Neural-network predictions for real and hypothetical materials:

Within ML-r²SCAN, Cu₂GeS₃ [Cc] is found to have a r2SCAN electronic dielectric constant of 11.3.
Zn₃P₂O₇ [Imma] was studied in ML-HSE, where its electronic part of the relative permittivity (εel) equals 2.87.
Within ML-HSE, TmZr₃TiPO₁₂ [C2] is found to have an electronic part of the relative permittivity (εel) of 4.08.
Mg3GeTe4 [Pmm2] was studied in ML-HSE, where its electronic part of the relative permittivity (εel) equals 7.87.
HfV₂Ag₂SnO₁₀ [R3̄m] was studied in ML-r²SCAN, where its r2SCAN electronic dielectric constant equals 4.31.
Sc6WO12 [R-3] was studied in ML-HSE06, on the structure from r2SCAN, where its electronic part of the relative permittivity (εel) equals 4.42.
Within ML-r²SCAN, SrSeO₃ [Cc] is found to have an electronic part of the relative permittivity (εel) of 3.16.
SiNiIrO₆ [P312] was studied in ML-r2SCAN+U and HSE06, where its electronic part of the relative permittivity (εel) equals 8.8.
Within ML-HSE, KCaMnCl6 [C2/c] is found to have an electronic part of the relative permittivity (εel) of 2.83.
Li₂ZrCl₆ [P3̄1m] was studied in ML-r2SCAN and r2SCAN+rVV10, where its electronic part of the relative permittivity (εel) equals 3.22.
Within ML-HSE, K₉Na₆Cu₁₅As₁₀ [Pnma] is found to have an electronic part of the relative permittivity (εel) of 6.68.
Within ML-HSE, TeGeO₅ [Imm2] is found to have an electronic part of the relative permittivity (εel) of 3.39.
Ac₄Be₃O₉ [R32] was studied in ML-r2SCANh, where its electronic part of the relative permittivity (εel) equals 3.68.
Within ML-r2SCANh, TiSn2O6 [P42/mnm] is found to have an electronic part of the relative permittivity (εel) of 4.58.
Al₃F₁₁ [C2/m] was studied in ML-r²SCAN, where its electronic part of the relative permittivity (εel) equals 1.97.
Ho₂AlGa₉O₁₈ [P31m] was studied in ML-r2SCANh, where its electronic part of the relative permittivity (εel) equals 3.57.
BaZr(BO₃)₂ [P1̄] was studied in ML-HSE06, on the structure from r2SCAN, where its electronic contribution to the relative permittivity at the HSE06 level equals 3.13.
LiHgPuO5 [P1] was studied in ML-HSE, where its electronic part of the relative permittivity (εel) equals 4.53.
Within ML-r²SCAN, Bi₂₄O₃₃(PO₄)₂ [P222] is found to have an electronic part of the relative permittivity (εel) of 5.46.
Within ML-HSE06, on the structure from PBE0, Bi₂Pt₂O₇ [Fd3̄m] is found to have an electronic contribution to the relative permittivity at the HSE06 level of 7.54.
NaLiTa₂Ti₂O₁₀ [P2₁/m] was studied in ML-r²SCAN, where its electronic part of the relative permittivity (εel) equals 4.24.
Within ML-HSE, KLa(SO₄)₂·H₂O [P3₂21] is found to have an electronic part of the relative permittivity (εel) of 2.45.
Al8P6Te3 [P-1] was studied in ML-HSE, where its electronic part of the relative permittivity (εel) equals 7.64.
Cs₂LuF₅ [Cmcm] was studied in ML-r²SCAN, where its r2SCAN electronic dielectric constant equals 2.13.